These calculated values have been blurred a little, so none is exact.

For a system consisting of the boron dopant occupying germanium site 3, surrounded by 4 Ti and 3 Si, in the film of an a-Ti0.50(Si,Ge)0.50-on-Si0.5Ge0.5 contact (wide sample 3), the approximate r2SCAN (Ansatz, unrelaxed) Φ_Bn shift is 0.2 eV.
Approximate HSE06 + SOC Φ_Bn shift for substitutional Se on Si site 1 (4 Ti and 1 Si neighbors) in the film of the amorphous Ti0.50Si0.50/Si contact (sample 1): about 0.06 eV.
Our approximate r2SCAN (VASP, relaxed, k points: 4, spin orbit: False) estimate of the Φ_Bn shift for In-doped a-Hf0.50Si0.50/Si contact sample 4 (dopant on Si site 4, layer 2, coordination: 1 Hf + 4 Si) is about 0.35 eV.
With the approximate r2SCAN (VASP, relaxed, spin orbit: False) functional, the Φ_Bn shift for a-Pt0.50Si0.50/Si (contact sample 2, dopant: As_Si, plane 2, site 1, NN: 4 Si) works out to about -0.19 eV.
The Φ_Bn shift obtained with approximate HSE06 + SOC for In substituting for Si in atomic plane 2 of the interface between amorphous Ti0.50(Si,Ge)0.50 and Si0.5Ge0.5 (site 2, coordinated by 2 Ge and 2 Si, sample 3) is 0.12 eV.
Approximate HSE06 + SOC | substitutional As on Ge site 6 (7 Ti, 1 Ge and 1 Si neighbors) in the amorphous Ti0.50(Si,Ge)0.50 contact film on Si0.5Ge0.5 (sample 4) | Φ_Bn shift | about 0.00 eV
The approximate HSE06 + SOC functional places the Φ_Bn shift for a-Ni0.50Si0.50/Si (contact sample 1, dopant: Sb_Si, plane 4, site 1, NN: 4 Si) at -0.9 eV.
The approximate r2SCAN (VASP, relaxed) value of the Φ_Bn shift for substitutional Al on Ge site 6 (3 Ti, 1 Ge and 2 Si neighbors) in the amorphous Ti0.33(Si,Ge)0.67 contact film on Si0.5Ge0.5 (sample 3) is 0.1 eV.
For a-Ti0.50Si0.50/Si (contact sample 11, dopant: In_Si, plane 4, site 1, NN: 4 Si), the approximate HSE06 (Ansatz, unrelaxed) Φ_Bn shift is 0.6 eV.
Property: Φ_Bn shift; system: In substituting for Si in atomic plane 3 of the interface between amorphous Ti0.33(Si,Ge)0.67 and Si0.5Ge0.5 (site 1, coordinated by 3 Ge and 1 Si, sample 4); approximate HSE06 + SOC value: 0.4 eV.
Checked the approximate r2SCAN (Ansatz, unrelaxed, k points: 2) Φ_Bn shift for sample 1 of the junction between amorphous Ti0.50Si0.50 and the underlying Si with one C atom in an interstice of the film (site 3, coordination shell of 1 Ti and 3 Si) and got about 0.14 eV.
Turning to Al-doped a-Ti0.50Si0.50/Si contact sample 7 (dopant on Si site 3, layer 2, coordination: 1 Ti + 4 Si), the approximate HSE06 + SOC Φ_Bn shift amounts to 0.3 eV.
For a system consisting of a-Ti0.50Si0.50/Si (contact sample 14, dopant: Sb_Si, plane 5, site 1, NN: 4 Si), the approximate r2SCAN (VASP, relaxed, spin orbit: False) Φ_Bn shift is -0.80 eV.
Applied to substitutional As on Si site 3 (1 Ti, 3 Ge and 1 Si neighbors) in plane 2 of the amorphous Ti0.33(Si,Ge)0.67/Si0.5Ge0.5 interface (sample 4), approximate HSE06 (VASP, unrelaxed, k points: 2) gives the Φ_Bn shift as -0.32 eV.
Checked the approximate HSE06 + SOC Φ_Bn shift for B for Ge in the film (site 24, with 7 Ti as neighbours) at a contact of amorphous Ti0.50(Si,Ge)0.50 on Si0.5Ge0.5, wide sample 6 and got about 0.05 eV.
Turning to Sb in a void of the film (site 1, with 5 Hf and 5 Si as neighbours) at a contact of amorphous Hf0.50Si0.50 on Si, sample 2, the approximate HSE06 + SOC Φ_Bn shift amounts to about -0.1 eV.
For the Φ_Bn shift of substitutional C on Si site 1 (1 Ti and 3 Si neighbors) in the film of the amorphous Ti0.50Si0.50/Si contact (sample 4), approximate HSE06 + SOC yields about 0.2 eV.
The approximate r2SCAN (VASP, relaxed) Φ_Bn shift for Sn-doped a-Ti0.62Si0.38/Si contact sample 2 (dopant on Si site 1, layer 1, coordination: 2 Ti + 5 Si) is 0.1 eV.
